{"compound": "Dy1 Ga3 S6", "space_group": "Pnnm", "method": "ML-DFT (r2SCAN)", "effective mass of a hole (m*_h) [mₑ]": 1.51}
{"compound": "HgFe2O4", "space_group": "Fd-3m", "method": "ML-r²SCAN+U", "effective mass of a hole (m*_h) [mₑ]": 2.06}
{"compound": "Cs2 O12 P2 Sb2 Sr1", "space_group": "P1", "method": "ML-DFT (r2SCAN)", "effective mass of a hole (m*_h) [mₑ]": 14.0}
{"compound": "Cs2 F5 S1 Ta1", "space_group": "I4mm", "method": "ML-r²SCAN+rVV10", "effective mass of a hole (m*_h) [mₑ]": 7.8}
{"compound": "Ca3 F4 Li2 Sn1", "space_group": "P1", "method": "ML-DFT (r2SCAN)", "effective mass of a hole (m*_h) [mₑ]": 0.86}
{"compound": "Ce3 Cu1 S7 Sn1", "space_group": "P63", "method": "ML-DFT (r2SCAN)", "effective mass of a hole (m*_h) [mₑ]": 19.4}
{"compound": "Al2 Ca3 Gd1 O9 Sc1", "space_group": "I4/mmm", "method": "ML-DFT (r2SCAN)", "effective mass of a hole (m*_h) [mₑ]": 1.32}
{"compound": "RaDy4Si5O17", "space_group": "P21/m", "method": "ML-DFT (r2SCAN)", "effective mass of a hole (m*_h) [mₑ]": 9.5}
{"compound": "Al1 Ba2 Nd1 O5", "space_group": "P21", "method": "ML-DFT (r2SCAN)", "effective mass of a hole (m*_h) [mₑ]": 6.0}
{"compound": "Ag1 Al1 O8 U2", "space_group": "C2/m", "method": "ML-DFT (r2SCAN)", "effective mass of a hole (m*_h) [mₑ]": 4.6}
{"compound": "Br8 Eu1 Pb3", "space_group": "R-3m", "method": "ML-r²SCAN+rVV10", "effective mass of a hole (m*_h) [mₑ]": 23.0}
{"compound": "Ca2(H2PO3)2(C2O4)", "space_group": "C2", "method": "ML-r²SCAN+rVV10", "effective mass of a hole (m*_h) [mₑ]": 8.2}
{"compound": "Cl4 Mg1 N1 O3 Rb3", "space_group": "Pnma", "method": "ML-r²SCAN+U", "effective mass of a hole (m*_h) [mₑ]": 9.9}
{"compound": "Al3 Fe1 Mg2 O8", "space_group": "P-1", "method": "ML-r²SCAN+U", "effective mass of a hole (m*_h) [mₑ]": 7.9}
{"compound": "O4 S1 Sr1", "space_group": "Cmcm", "method": "ML-DFT (r2SCAN)", "effective mass of a hole (m*_h) [mₑ]": 4.2}
{"compound": "O1 P1 Tm1 Zn1", "space_group": "P4/nmm", "method": "ML-DFT (r2SCAN)", "effective mass of a hole (m*_h) [mₑ]": 0.44}